Output of a DFT surrogate for known or invented materials (not calculations)

tetragonal Mg$_{3}$AgGa$_{2}$ (space group P4/mmm, #123); ML-DFT (r2SCAN); interband ε$_{2}$ at 2 eV 7.6
Rh2MgGa (space group Pmma); ML-DFT (r2SCAN); interband ε$_{2}$ at 2 eV 15.9
Sc2ZrRh3Si3 (space group Amm2); ML-DFT (r2SCAN); interband ε$_{2}$ at 2 eV 16.0
AlGa3Fe3CoPd6Rh2 (space group I4/mmm); ML-DFT (r2SCAN); interband ε$_{2}$ at 2 eV 21.3
Sr2ZnGa (space group P21/m); ML-DFT (r2SCAN); interband ε$_{2}$ at 2 eV 10.6
tetragonal V$_{2}$Ni$_{17}$Pt$_{5}$Rh$_{12}$ (space group P4mm, #99); ML-DFT (r2SCAN); interband ε$_{2}$ at 2 eV 29.4
hexagonal Ti$_{3}$Fe$_{2}$B$_{3}$ (space group P6$_{3}$/mcm, #193); ML-DFT (r2SCAN); interband ε$_{2}$ at 2 eV 25.6
Ti10Zn3Ag18Ru5 (space group Immm); ML-DFT (r2SCAN); interband ε$_{2}$ at 2 eV 23.4
hexagonal LiZn$_{7}$SiPd$_{3}$Rh$_{4}$ (space group P-6m2, #187); ML-DFT (r2SCAN); interband ε$_{2}$ at 2 eV 16.7
orthorhombic Lu$_{3}$CoC$_{4}$ (space group Immm, #71); ML-DFT (r2SCAN); interband ε$_{2}$ at 2 eV 13.5
tetragonal Ru$_{3}$RhAl$_{4}$ (space group P4/mmm, #123); ML-DFT (r2SCAN); interband ε$_{2}$ at 2 eV 5.51
ScVZn (space group P-62m); ML-DFT (r2SCAN); interband ε$_{2}$ at 2 eV 20.3
orthorhombic GdZn$_{3}$Pd (space group Pmn2$_{1}$, #31); ML-r2SCAN+rVV10; interband ε$_{2}$ at 2 eV 16.3
KTi3C2O2 (space group R-3m); ML-DFT (r2SCAN); interband ε$_{2}$ at 2 eV 3.64
VAu2Ni (space group I-4m2); ML-DFT (r2SCAN); interband ε$_{2}$ at 2 eV 26.4
tetragonal Bi$_{3}$SbIrPt$_{3}$S$_{8}$ (space group I4mm, #107); ML-DFT (r2SCAN); interband ε$_{2}$ at 2 eV 14.7
Sc4GeSe3 (space group C2/m); ML-r2SCAN+rVV10; interband ε$_{2}$ at 2 eV 7.8
tetragonal Ti$_{9}$Mo$_{3}$Pd$_{2}$Pt$_{4}$ (space group P4/m, #83); ML-DFT (r2SCAN); interband ε$_{2}$ at 2 eV 30.3
orthorhombic SrTaSi (space group Cmce, #64); ML-DFT (r2SCAN); interband ε$_{2}$ at 2 eV 13.2
orthorhombic V$_{2}$NbWB$_{4}$ (space group Amm2, #38); ML-DFT (r2SCAN); interband ε$_{2}$ at 2 eV 20.3
SrLaPd4 (space group F-43m); ML-DFT (r2SCAN); interband ε$_{2}$ at 2 eV 17.9
tetragonal Sr$_{2}$AuAl$_{7}$ (space group P-4m2, #115); ML-DFT (r2SCAN); interband ε$_{2}$ at 2 eV 29.7
In8As4P3S (space group R-3m); ML-DFT (r2SCAN); interband ε$_{2}$ at 2 eV 10.3
BiCu3Cr4Br12 (space group Im-3); ML-r2SCAN+U; interband ε$_{2}$ at 2 eV 1.34
orthorhombic Hf$_{2}$Fe$_{2}$Hg (space group Immm, #71); ML-DFT (r2SCAN); interband ε$_{2}$ at 2 eV 20.5
CoNi2PtP (space group P4/mmm); ML-DFT (r2SCAN); interband ε$_{2}$ at 2 eV 22.5
tetragonal ZrPdCa$_{6}$ (space group P4/mmm, #123); ML-DFT (r2SCAN); interband ε$_{2}$ at 2 eV 8.3
rhombohedral MgAg$_{3}$Si$_{2}$ (space group R-3m, #166); ML-DFT (r2SCAN); interband ε$_{2}$ at 2 eV 17.3
In5Mg7 (space group Pmm2); ML-DFT (r2SCAN); interband ε$_{2}$ at 2 eV 14.9
tetragonal CaRuFSi$_{2}$ (space group I-4m2, #119); ML-DFT (r2SCAN); interband ε$_{2}$ at 2 eV 12.1
monoclinic Ca$_{2}$Au$_{8}$Ga (space group C2/m, #12); ML-DFT (r2SCAN); interband ε$_{2}$ at 2 eV 14.5
monoclinic Rh$_{5}$Au$_{5}$Ga$_{2}$ (space group C2/m, #12); ML-DFT (r2SCAN); interband ε$_{2}$ at 2 eV 20.8